A machine-learned model estimated all of the following values to approximate the stated functional; they are not calculations or measurements. Some random noise has been added.

For interstitial Cu at the interface of Si(001) with an overlayer of Zr0.7La0.3O1.85 (remark: an idealized interface; a learned potential made the glass), we find the estimated DFT-r2SCAN interface segregation energy to be -0.3 eV.
Estimated DFT-r2SCAN predicts the best-site segregation energy (interface minus semiconductor interior) for an interface between YGe and Si(001) containing an extra Na atom between lattice sites (remark: an idealized interface) to be -0.4 eV.
Using estimated DFT-r2SCAN, we find that the energy of segregation (dopant at the optimal interface site minus dopant in the semiconductor) for a single Au interstitial sitting between the TaV2 film and the Si(110) surface (remark: an idealized interface) is -3.35 eV.
For reference, the estimated DFT-r2SCAN dopant segregation energy (best interface site relative to the semiconductor interior, negative if the interface is preferred) for the C_Ge substitutional defect at the junction of PdGe and Ge(001) (remark: an idealized interface) is 0.0 eV.
Within estimated DFT-r2SCAN, the interfacial dopant segregation energy for CaBi2 (relaxed from COD 7226121) on Si(001) with substitutional Ga at the interface (remark: an idealized interface) comes to -1.0 eV.
For interstitial Al at the Si(001) face beneath a layer of Pt2Sn3 (remark: an idealized interface), the interfacial segregation energy expected from estimated DFT-r2SCAN is -2.6 eV.
For the segregation energy (minimum dopant energy over interface sites minus its energy within the semiconductor) of an interstitial N atom at the plane of contact between Al2Si2O7 and Ge(001) (remark: an idealized interface; a learned potential made the glass), estimated DFT-r2SCAN yields -0.3 eV.
If you need the solute segregation energy (energy with the dopant at its preferred interface site less that with it in the semiconductor) for an interface between LaRh3 and Ge(001) containing substitutional As (remark: an idealized interface), estimated DFT-r2SCAN gives about -1.55 eV.
Entry for the Hf_i defect where Nb meets Si(001) (remark: an idealized interface): estimated DFT-r2SCAN segregation energy (best interface site versus semiconductor bulk, negative values favour pile-up) = -2.79 eV.
If you need the solute segregation energy (energy with the dopant at its preferred interface site less that with it in the semiconductor) for the Nb (bcc)/Ge(001) heterointerface hosting interstitial Fe (remark: an idealized interface), estimated DFT-r2SCAN gives -2.4 eV.
For Ga on the Si sublattice at the junction of TaRh3 and Si(001) (remark: an idealized interface), the minimum segregation energy (interface minus semiconductor interior, at the most favourable site) expected from estimated DFT-r2SCAN is -0.8 eV.
Using estimated DFT-r2SCAN, we find that the interface segregation energy for the HfZn2/Si(110) interface with a substitutional Sb atom (remark: an idealized interface) is about -1.59 eV.
